crystal	symmetry	case	theory	remark	result
SnCoMn	P3m1	-	ML-r2SCAN, quasi-harmonic to first order	-	r²SCAN orientation-averaged coefficient of linear thermal expansion at 300 K 17.4 ppm/°C
Fe5Hg3	I4/mcm	-	ML-DFT-r2SCAN	-	K0 107 GPa
Pd2Ga6Al5Mg8Hf	Pmmm	-	ML-DFT-r2SCAN	-	modulus of rigidity (G) 41.5 GPa
Sc5Pd4Al	P4/mmm	-	ML-DFT-r2SCAN	-	K0 110 GPa
HgGaInS4	I-4	-	ML-DFT-r2SCAN	-	modulus of rigidity (G) 18.2 GPa
WMo14Cr	P4/mmm	-	ML-DFT-r2SCAN	-	plasma frequency 6.38 eV
Ir2Ni22Ga5TaU	P6_3/mmc	(10-13) face	ML-DFT-r2SCAN	-	E_surf 2.18 J m-2
amorphous Ga38Sn37Zn25 oxide	-	-	ML-r2SCAN+rVV10	a learned potential made the glass	mass per unit volume 5.96 g/cm3
Ag10Mg6Sr9	Amm2	-	ML-r2SCAN+rVV10	-	K0 34.5 GPa
BeCa8N6	C222	-	ML-DFT-HSE06	-	formation enthalpy -0.74 eV/atom
NiAl(110) [Pm-3m] deposited on PbZrO3(001) [Pbam]	-	-	ML-r2SCAN+rVV10 with HSE06 band edges	this method failed a lab check	n-type Schottky barrier 0.69 eV
Ir11Ni2Pd3	P-1	-	ML-DFT-r2SCAN	-	formation enthalpy 0.06 eV/atom